PbAu2O5 in Imma, orthorhombic by ML-r2SCAN+rVV10 shifted to the HSE06 gap → index of refraction at 589 nm 2.75
Cu4SiP10 in R3m, rhombohedral by ML-r2SCAN shifted to the HSE06 gap → index of refraction at 589 nm 4.32
Sc3O2F5 in Pnma, orthorhombic by ML-r2SCAN shifted to the HSE06 gap → index of refraction at 589 nm 1.77
CrSe2O5 in R-3, rhombohedral by ML-r2SCAN+U shifted to the HSE06 gap → index of refraction at 589 nm 2.05
DyMoB4 in Pbam by ML-r2SCAN shifted to the HSE06 gap → index of refraction at 589 nm 3.74
CaMg4Zn2O7 in P-1, triclinic by ML-r2SCAN shifted to the HSE06 gap → index of refraction at 589 nm 1.83
Mg4P2O in I4/mmm by ML-r2SCAN shifted to the HSE06 gap → index of refraction at 589 nm 2.89
GdYZn2As2O2 in P4mm, tetragonal by ML-r2SCAN shifted to the HSE06 gap → index of refraction at 589 nm 3.37
SbAsTe3 in Pnma by ML-r2SCAN+rVV10 shifted to the HSE06 gap → index of refraction at 589 nm 5.43
K6Ba2Ra2MgCdF18 in P4/mmm, tetragonal by ML-r2SCAN+U shifted to the HSE06 gap → index of refraction at 589 nm 1.46
Ba2Mg(InO3)2 in R-3m, rhombohedral by ML-r2SCAN shifted to the HSE06 gap → index of refraction at 589 nm 1.99
K2LiBO3 in C2 by ML-r2SCAN shifted to the HSE06 gap → index of refraction at 589 nm 1.58
KSi3As2P in Ima2, orthorhombic by ML-r2SCAN+rVV10 shifted to the HSE06 gap → index of refraction at 589 nm 3.13
Cs6Cl5F in P1 by ML-r2SCAN+rVV10 shifted to the HSE06 gap → index of refraction at 589 nm 1.60
K10Bi2Sb3S5 in Pnma by ML-r2SCAN+rVV10 shifted to the HSE06 gap → index of refraction at 589 nm 2.79
KPrP4O12 in C2/c, monoclinic by ML-r2SCAN shifted to the HSE06 gap → index of refraction at 589 nm 1.61
Bi6GeO8(PO4)2 in C2 by ML-r2SCAN shifted to the HSE06 gap → index of refraction at 589 nm 2.15
TlGd4(SbO4)6 in P-1, triclinic by ML-r2SCAN shifted to the HSE06 gap → index of refraction at 589 nm 2.18
Na2GeIr2O6 in C2/m by ML-r2SCAN shifted to the HSE06 gap → index of refraction at 589 nm 2.18
Sc2SeS3 in P3m1 by ML-r2SCAN+rVV10 shifted to the HSE06 gap → index of refraction at 589 nm 3.15
Mn4Nb2O9 in P21/c, monoclinic by ML-r2SCAN shifted to the HSE06 gap → index of refraction at 589 nm 2.26
Pb2SnCl8 in C2/m, monoclinic by ML-r2SCAN+rVV10 shifted to the HSE06 gap → index of refraction at 589 nm 2.04
FeCs3Se4 in P-1, triclinic by ML-r2SCAN shifted to the HSE06 gap → index of refraction at 589 nm 2.18
Rb3GaSe3 in P21/c by ML-r2SCAN+rVV10 shifted to the HSE06 gap → index of refraction at 589 nm 2.10